Estimated by a model fitted to DFT

crystal; symmetry; system; method; remark; result
monoclinic ZrO2; P21/c; K_i interstitial beside Ga substituting for Zr; ML-HSE06; shallow levels aren't counted; ε(+2/+1) above the valence band maximum 0.37 eV
zinc-blende ZnSe; F-43m; As occupying one Se site paired with the Ag-on-Zn substitution at nearest-neighbour distance; ML-estimated HSE06; -; binding energy (positive if they attract) (Ag_Zn(0) + As_Se(0) → Ag_Zn–As_Se(0)) 0.66 eV
diamond cubic Si; Fd-3m; Te on Si's site next to interstitial vanadium (V, which isn't a vacancy); surrogate HSE06; shallow levels aren't counted; E_CBM - E(2+/+) 0.84 eV
wurtzite GaN; -; Ga interstitial as a nearest neighbour of a single N vacancy; ML-estimated HSE06; shallow levels aren't counted; 0/-1 level relative to the VBM 3.17 eV
4H-carborundum; -; diffusion of interstitial vanadium, +1 charge state; ML-r²SCAN; -; migration barrier 3.01 eV
α-Al2O3; -; molybdenum in place of one aluminum atom paired with substitutional silicon on the aluminum sublattice; surrogate HSE06; -; pair binding energy for a Fermi level at the conduction band's bottom 0.32 eV
ZnTe; F-43m; C migration by the interstitial mechanism, zinc-blende, charge 0; ML-estimated r2SCAN; -; energy barrier for diffusion (excluding formation) 0.62 eV
2H-WSe2; -; one Al atom in place of a host W atom next to the Nb_W substitutional defect; surrogate HSE06; shallow levels aren't counted; (-1/-2) level measured from the valence band maximum 0.71 eV
InGaAs2; P-4m2; Ru migration by the interstitial mechanism, ordered zinc-blende, charge 0; surrogate r2SCAN; -; kinetic barrier to long-range diffusion 0.6 eV
wurtzite AlN; -; complex of Si in place of one Al atom and a Ta atom occupying an Al site; ML-estimated HSE06; -; binding energy (positive if they attract) (between neutral defects) 1.04 eV
Ga2O3; C2/m; Se on interstitial sites in charge state +2, β-phase; ML-estimated r2SCAN; -; migration barrier 0.65 eV
monoclinic HfO2; -; single Ba atom replacing Hf directly beside Mn at a site normally held by Hf; ML-predicted HSE06; shallow levels aren't counted; -1/-2 thermodynamic level (from VBM) 2 eV
cubic BAs; F-43m; interstitial manganese beside a fluorine atom occupying an arsenic site; ML-predicted HSE06; shallow levels aren't counted; +1/0 level below the conduction band minimum 1.13 eV
hexagonal BN; -; As_B-C_N complex; ML-predicted HSE06; -; binding energy (positive if they attract) (As_B(0) + C_N(-1) → As_B–C_N(-1)) 0.92 eV
TaC; Fm-3m; C-site Mo with an adjacent C vacancy, rock-salt; ML-estimated r2SCAN; -; migration barrier 3.95 eV
molybdenite (MoS2); P63/mmc; nearest-neighbor pair of Ga in place of one Mo atom and an As_S substitution; ML-HSE06; shallow levels aren't counted; charge transition level (+1/0) below the conduction band minimum 1.35 eV